Rough figures, taken from calculations and perturbed at random.

For the Ir impurity in Al at T = 850 K, the approximate DFT (r2SCAN) segregation free energy at grain boundaries (ΔF$_{seg}$) is -0.8 eV.
The approximate DFT (r2SCAN) value of the segregation free energy at grain boundaries (ΔF$_{seg}$) for the Tl impurity in Ag at T = 900 K is about -0.5 eV.
Approximate DFT (r2SCAN) predicts the segregation free energy at grain boundaries (ΔF$_{seg}$) for the W impurity in Pd at T = 600 K to be about -0.4 eV.
Next is Bi in Au at 750 K, where approximate DFT (r2SCAN) puts the segregation free energy at grain boundaries (ΔF$_{seg}$) at -0.65 eV.
The approximate DFT (r2SCAN) segregation free energy at grain boundaries (ΔF$_{seg}$) for the Se impurity in Cu at T = 800 K is -0.9 eV.
Estimated segregation free energy at grain boundaries (ΔF$_{seg}$) for the Zn impurity in Pd at T = 900 K (approximate DFT (r2SCAN)): about -0.09 eV.
The approximate DFT (r2SCAN) data give the segregation free energy at grain boundaries (ΔF$_{seg}$) for the Bi impurity in Mo at T = 450 K as -1.51 eV.
In approximate DFT (r2SCAN), the segregation free energy at grain boundaries (ΔF$_{seg}$) associated with Os in Mo at 400 K is -1.1 eV.
The value we adopt for the approximate DFT (r2SCAN) segregation free energy at grain boundaries (ΔF$_{seg}$) of the Cl impurity in Ag at T = 900 K is about -0.1 eV.
Result for the Ga impurity in Ag at T = 900 K, approximate DFT (r2SCAN) level, segregation free energy at grain boundaries (ΔF$_{seg}$): -0.10 eV.
Turning to the Ru impurity in Al at T = 750 K, the approximate DFT (r2SCAN) segregation free energy at grain boundaries (ΔF$_{seg}$) amounts to about -0.8 eV.
The approximate DFT (r2SCAN) segregation free energy at grain boundaries (ΔF$_{seg}$) for the F impurity in Ta at T = 750 K is -1.27 eV.
Entry for Sc in Ru at 600 K: approximate DFT (r2SCAN) segregation free energy at grain boundaries (ΔF$_{seg}$) = -0.50 eV.
Evaluating the segregation free energy at grain boundaries (ΔF$_{seg}$) for the Br impurity in Ta at T = 650 K with approximate DFT (r2SCAN) gives about -1.57 eV.
